# Estimates from a network trained on simulations for real and hypothetical materials (not first-principles results)

Formula & Symmetry & Theory & Binding energy per atom relative to free atoms (SOC included) [eV atom⁻¹] \\
\hline
Ba2ZnSbP & P2_1/m & ML-r²SCAN+rVV10 & 3.58 \\
Hf15SnO32 & P1 & ML-r2SCAN & 7.50 \\
Sc2Ni2Ga3 & C2/m & ML-r2SCAN & 4.25 \\
CsLi3Mn3IrO6 & P1 & ML-r2SCAN & 4.54 \\
Pt3Sn2S2 & I2_13 & ML-r2SCAN & 4.34 \\
Hf3P2H5Pd12 & P1 & ML-r2SCAN & 4.47 \\
Cu5AgAu6 & Immm & ML-r2SCAN & 3.70 \\
Sc2Si4Ir5Ru6 & Cmmm & ML-r2SCAN & 6.23 \\
Bi4As3Se & Pm & ML-r²SCAN+rVV10 & 2.53 \\
NiRuPt6 & C2/m & ML-r2SCAN & 5.23 \\
Ce3CaAl4 & P4/mmm & ML-r2SCAN & 3.82 \\
Co3Al2Si & Cm & ML-r2SCAN & 4.70 \\
TiNb2Co18CuGe2 & P-3m1 & ML-r2SCAN & 4.72 \\
Au6Zn2Ga & C2/m & ML-r2SCAN & 3.14 \\
Ba3IrS2 & I4/mmm & ML-r2SCAN & 4.67 \\
La2Ir & Fm-3m & ML-r2SCAN & 5.36 \\
NaGaGeTe4 & P4mm & ML-r²SCAN+rVV10 & 2.80 \\
La2Pt4In3Si & P-4m2 & ML-r2SCAN & 4.85 \\
N20H16F8I4O4 & P-1 & ML-r²SCAN+rVV10 & 3.44 \\
SrYSi4N7 & P6_3mc & ML-r2SCAN & 5.95 \\
Ga4WRh3 & P4/mmm & ML-r2SCAN & 4.69 \\
In5GaSn & Imma & ML-r2SCAN & 2.34 \\
Ti4Si2AgHg12Ir4 & Amm2 & ML-r2SCAN & 2.97 \\
BaSbAsO6 & P312 & ML-r2SCAN & 4.68 \\
Sr5SmS6 & C2/m & ML-r²SCAN+rVV10 & 5.14 \\
Li2YSbSe4 & Imma & ML-r2SCAN & 3.75 \\
Ca9Ni5Sb12Ir3Pt & R-3m & ML-r²SCAN+rVV10 & 4.13 \\
Ag2ZnSnSeS3 & Cm & ML-r²SCAN+rVV10 & 3.32 \\
MgHfZn2 & R-3m & ML-r2SCAN & 2.80 \\
Ca2FePd3Ge4 & P-4m2 & ML-r2SCAN & 4.21 \\
OsOFCl & Imm2 & ML-r²SCAN+rVV10 & 4.60 \\
Pa10TiS20 & Pmm2 & ML-r2SCAN & 5.82 \\